Machine-learning estimates, not calculations

When the Nb₃B₂ (100)/cubic C (111) interface is calculated with ML-predicted r²SCAN+rVV10 (remark: this method failed a lab check: work of separation), the work of separation is 5.21 J/m^2.
When the MnAl (001)/ZrW₂ (100) interface is calculated with ML-predicted r²SCAN+rVV10, the work of separation is 4.71 J/m^2.
We ran ML-predicted r²SCAN+rVV10 on the CrB (010)/MgGeO₃ (110) interface (remark: this method failed a lab check: work of separation) and found that its work of separation is 1.53 J/m^2.
When the Mo₂B (001)/SrZn₂P₂ (101̄1) interface is calculated with ML-predicted r²SCAN+rVV10 (remark: this method failed a lab check: work of separation), the work of separation is 2.2 J/m^2.
When Zr(0001) on GeO2(110) (rutile structure) is calculated with ML-predicted r²SCAN+rVV10 (remark: this method failed a lab check: a work of adhesion's change between two substrates), the work of separation is 3.15 J/m^2.
When the HfRu (110)/Au (111) interface is calculated with ML-predicted r²SCAN+rVV10, the work of separation is 3.43 J/m^2.
We ran ML-predicted r²SCAN+rVV10 on the NaHoS₂ (101̄4)/Cu₂SiSe₃ (010) interface and found that its work of separation is 0.67 J/m^2.
We ran ML-predicted r²SCAN+rVV10 on the Au (111)/Th (111) interface and found that its work of separation is 3.37 J/m^2.
When the Ca (100)/Ir (100) interface is calculated with ML-predicted r²SCAN+rVV10, the work of separation is 3.59 J/m^2.
When the BaSnO₃ (100)/TiCoSb (100) interface is calculated with ML-predicted r²SCAN+rVV10, the work of separation is 2.23 J/m^2.
When the Pd₅B₂ (100)/Na (110) interface is calculated with ML-predicted r²SCAN+rVV10, the work of separation is 1.82 J/m^2.
When Pa-3 PdSb2(100) on Pm-3m KZnF3(100) is calculated with ML-predicted r²SCAN+rVV10 (remark: this method failed a lab check: work of separation), the work of separation is 0.44 J/m^2.
We ran ML-predicted r²SCAN+rVV10 on Fm-3m Rh(100) on P63/mmc MoS2(0001) (remark: this method failed a lab check: work of separation) and found that its work of separation is 2.01 J/m^2.
When the SrF₂ (110)/YN (100) interface is calculated with ML-predicted r²SCAN+rVV10, the work of separation is 0.56 J/m^2.
We ran ML-predicted r²SCAN+rVV10 on the Co₂MnGe (100)/Ho (101̄0) interface and found that its work of separation is 3.82 J/m^2.
When the La₂BiO₂ (101)/Ti₅Al₂C₃ (0001) interface is calculated with ML-predicted r²SCAN+rVV10, the work of separation is 2.67 J/m^2.
When the Re (0001)/LaOF (100) interface is calculated with ML-predicted r²SCAN+rVV10 (remark: this method failed a lab check: work of separation), the work of separation is 1.12 J/m^2.
We ran ML-predicted r²SCAN+rVV10 on the Tm (101̄1)/Ni₃Sn₄ (100) interface and found that its work of separation is 3.38 J/m^2.
We ran ML-predicted r²SCAN+rVV10 on Cmcm HfGe2(021) on Cmcm Pd3S(001) and found that its work of separation is 2.74 J/m^2.
We ran ML-predicted r²SCAN+rVV10 on the Ti₂AlN (0001)/LaN (100) interface (remark: this method failed a lab check: work of separation) and found that its work of separation is 2.63 J/m^2.
We ran ML-predicted r²SCAN+rVV10 on the Cu₂MgSiSe₄ (110)/ScAlCO (011̄2) interface and found that its work of separation is 0.94 J/m^2.
When the PtTe₂ (0001)/Ba₄Ta₂O₉ (0001) interface is calculated with ML-predicted r²SCAN+rVV10 (remark: this method failed a lab check: work of separation), the work of separation is 0.32 J/m^2.
When the interface between Ga (010) and LaOBr (001) (matlockite structure) is calculated with ML-predicted r²SCAN+rVV10 (remark: this method failed a lab check: a work of adhesion's change between two substrates), the work of separation is 0.33 J/m^2.
When Al(111) on SrF2(111) (fluorite structure) is calculated with ML-predicted r²SCAN+rVV10 (remark: this method failed a lab check: a work of adhesion's change between two substrates), the work of separation is 0.43 J/m^2.